Approximate values from a learned model for real and hypothetical materials.

monoclinic BaAsSe3 in P2_1/c, Se-site S, growth conditions most conducive to defect formation | ML-r2SCAN+rVV10 with HSE06 band edges (remark: further charges may be stable) | formation energy with Fermi level in mid gap: -0.01 eV
In0.75Ga0.25As/Zn0.8125Mg0.1875Te heterostructure grown on GaSb(001) | ML-HSE06 + spin-orbit coupling (remark: this method failed a lab check) | hole barrier from the first layer into the second: 0.29 eV
Zn3Gd10As4Te12 in P-43n | ML-r2SCAN+rVV10 | bulk modulus: 53 GPa
trigonal Ca2LaCd18In6Ag5 in P-3m1, (10-10) surface plane | ML-LDA | surface energy: 0.77 J/m2
orthorhombic lanthanum(III) telluride in Amm2 | ML-HSE06 | electronic permittivity: 9.5
Al4C2SeS in I-4, Be on C's site | ML-HSE06 (remark: further charges may be stable) | transition level above valence band (+1/0): 1.14 eV
monoclinic FrKSr2Mg8Al6Si2Te16 in P2/m, (102) surface plane | ML-r²SCAN | ionization energy: 4.36 eV
monoclinic La2FeVO6 in P2_1/c | ML-r2SCAN+U | hole mass: 4.8 m_e
monoclinic MgAl4O7 in C2/c | ML-r²SCAN | mean lattice thermal conductivity with one isotope of each element at 300 K by the Boltzmann equation in r2SCAN: 9.8 W/(m K)
MgWPd6 in P4/mmm, (110) surface | ML-r²SCAN | adsorption energy of N by r2SCAN: -0.70 eV
Zr3O in C2/m, (310) surface | ML-r²SCAN | surface energy: 1.81 J/m2
Mg(NO3)2 in P-3m1, (01-11) surface | ML-RPBE | adsorption energy of CO by RPBE: -0.24 eV